Pd(111) on CaO(001) (rock salt structure)
functional: ML-r²SCAN+rVV10
remark: this method failed a lab check
work of separation: 1.13 J/m²

Fm-3m La(110) on I4/mmm Sr2TiO4(001)
functional: ML-r²SCAN+rVV10 with HSE06 band edges
remark: this method failed a lab check
electron barrier: -0.05 eV

Cu(111)–NaTaO3(010) interface
functional: ML-r²SCAN+rVV10 with HSE06 band edges
electron barrier: 0.60 eV

YCsS2 (R-3m)
functional: ML-r²SCAN+rVV10
remark: without LO-TO splitting
top optical phonon: 286 cm⁻¹

InTbSiO5 (Imma)
functional: ML-DFT (r2SCAN)
hole mass: 2.12 m_e

cubic BaS(100)/bcc W(100) stack
functional: ML-r²SCAN+rVV10
remark: this method failed a lab check
work of separation: 1.58 J/m²

zinc-blende AlSb(111)A covered by cubic PdCu3(100), coincidence cell 4
functional: ML-r²SCAN+rVV10 with HSE06 band edges
remark: this method failed a lab check
electron barrier: 0.99 eV

a-(HfO2)0.621(Al2O3)0.248(Y2O3)0.131
functional: ML-r²SCAN with HSE06's shift
remark: a learned potential made the glass; this method failed a lab check
estimated Tauc gap: 5.69 eV

RbCd4P3 (P4/mmm), Rb vacancy
functional: ML-hybrid DFT (HSE06)
remark: further charges may be stable
transition level above valence band (0/-1): 0.00 eV

Co58Mo18Zr14Ta10 metallic glass (at.%)
functional: ML-DFT (r2SCAN)
remark: a learned potential made the glass; the modulus is about 15% above a fully relaxed glass's
Young's modulus: 140 GPa

CdAg2GeTe4 (Pmn21), (110) facet
functional: ML-DFT (r2SCAN)
surface energy: 0.17 J/m²

Bi2AuPd9 (P4/mmm)
functional: ML-r²SCAN, from the Fermi surface
mean plasma frequency: 2.66 eV